Surrogate-model predictions

[estimated HSE06] monoclinic ZrO2, Sr_Zr substitution beside silicon in place of one oxygen atom: binding energy (Fermi level at the host's own trapped hole's level) = 0.46 eV
[ML-predicted HSE06] 4H-SiC, C atom occupying a Si site beside Bi at a Si site (remark: shallow levels aren't counted): ε(+1/-1) referenced to the valence band edge = 2.29 eV